Surrogate-model predictions

* P4/mmm FePt(101) grown on I4/mcm Mo2B(101): ML-predicted r²SCAN+rVV10 separation work 3.8 J/m²
* interface between Pt3Sn(111) and Sn-terminated Zr2SnC(0001): ML-predicted r²SCAN+rVV10 (remark: this method has passed no lab check, and failed one on pairs that react) ideal work of separation (W_sep) 2.7 J/m²
* Pm-3m TbHg(100) on Fd-3m MgAl2O4(100): ML-predicted r²SCAN+rVV10 (remark: this method failed a lab check: work of separation) separation work 2.8 J/m²
* Fd-3m LuIr2(111) on I4/mmm WSi2(001): ML-predicted r²SCAN+rVV10 separation work 4.8 J/m²
* P63/mmc AuSn(10-11) grown on I4/mmm In(110): ML-predicted r²SCAN+rVV10 separation work 1.4 J/m²
* Cmc21 WP2(010) grown on P63mc GaN(10-10): ML-predicted r²SCAN+rVV10 (remark: this method failed a lab check: work of separation) separation work 2.3 J/m²
* P63/mmc Zr(0001) on Pn-3m SiC2N4(111): ML-predicted r²SCAN+rVV10 (remark: this method failed a lab check: work of separation) separation work 2.5 J/m²
* Pmmn CuTe(001) grown on P42/mnm SnO2(110): ML-predicted r²SCAN+rVV10 (remark: this method failed a lab check: work of separation) separation work 0.4 J/m²
* P42/mnm GeO2(100) grown on P4/nmm SrHCl(001): ML-predicted r²SCAN+rVV10 separation work 0.3 J/m²
* I41md TaP(103) grown on R-3m TlBiS2(10-11): ML-predicted r²SCAN+rVV10 (remark: this method failed a lab check: work of separation) separation work 0.7 J/m²
* R-3m PtCoO2(0001) grown on P21/c MoO2(100): ML-predicted r²SCAN+rVV10 separation work 3.7 J/m²
* P63/mmc Tl(0001) grown on P63/mmc C(0001): ML-predicted r²SCAN+rVV10 separation work 0.4 J/m²
* Pnma GeS(001) grown on Fm-3m NaH(100): ML-predicted r²SCAN+rVV10 separation work 0.3 J/m²
* P4/mmm MnGa(001) grown on I4/mmm WSi2(110): ML-predicted r²SCAN+rVV10 separation work 4 J/m²
* Cmcm ZrSi2(010) on P-4m2 AlGaAs2(001) [zincblende (100)]: ML-predicted r²SCAN+rVV10 (remark: this method failed a lab check: work of separation) separation work 2.3 J/m²
* Fm-3m InTe(110) on R-3m RbSmO2(0001): ML-predicted r²SCAN+rVV10 (remark: this method failed a lab check: work of separation) separation work 0.4 J/m²
* I41/amd Sn(110) grown on R-3m CuAlO2(11-20): ML-predicted r²SCAN+rVV10 (remark: this method failed a lab check: work of separation) separation work 0.9 J/m²
* C2/m NbSb2(001) grown on Fdd2 Ag2O3(010): ML-predicted r²SCAN+rVV10 (remark: this method failed a lab check: work of separation) separation work 7.7 J/m²
* I4/mmm Pt2Si(101) grown on Fm-3m K2O(110): ML-predicted r²SCAN+rVV10 (remark: this method failed a lab check: work of separation) separation work 1.3 J/m²
* P6/mmm ThNi2(10-11) grown on Pnma SrCO3(101): ML-predicted r²SCAN+rVV10 (remark: this method failed a lab check: work of separation) separation work 1 J/m²
* Pm-3m PrMg(100) grown on P-43m Cu3TaTe4(100): ML-predicted r²SCAN+rVV10 (remark: this method failed a lab check: work of separation) separation work 1.6 J/m²
* P63/mmc C(0001) on P6/mmm BaAg5(11-21): ML-predicted r²SCAN+rVV10 separation work 0.5 J/m²
* Cmcm CaTi2O4(001) grown on I41/amd Sn(110): ML-predicted r²SCAN+rVV10 separation work 1.3 J/m²
* P6/mmm MgB2(10-10) grown on Fm-3m LiI(100): ML-predicted r²SCAN+rVV10 (remark: this method failed a lab check: work of separation) separation work 0.6 J/m²
* Fm-3m NbN(100) grown on Cmcm SnSe(010): ML-predicted r²SCAN+rVV10 (remark: this method failed a lab check: work of separation) separation work 1.2 J/m²
* Fm-3m TiC(100) grown on F-43m ZnS(100): ML-predicted r²SCAN+rVV10 (remark: this method failed a lab check: work of separation) separation work 0.7 J/m²
* P6322 Ni3N(0001) grown on Cmc21 Rb2Se3(110): ML-predicted r²SCAN+rVV10 (remark: this method failed a lab check: work of separation) separation work 1.2 J/m²
* I41md NbAs(101) grown on P63/mmc BaAgP(0001): ML-predicted r²SCAN+rVV10 (remark: this method failed a lab check: work of separation) separation work 1 J/m²
* Fm-3m Cu(111) on P-421m AgYTe2(100): ML-predicted r²SCAN+rVV10 (remark: this method failed a lab check: work of separation) separation work 1.3 J/m²
* Pm-3m ErMg(110) grown on Cmcm Ta3N5(001): ML-predicted r²SCAN+rVV10 (remark: this method failed a lab check: work of separation) separation work 3.3 J/m²
* Fm-3m Co2FeAl(100) grown on P63/mmc Ru(10-10): ML-predicted r²SCAN+rVV10 separation work 5 J/m²
* F-43m NbRuSb(110) grown on Fm-3m KCl(100): ML-predicted r²SCAN+rVV10 separation work 0.5 J/m²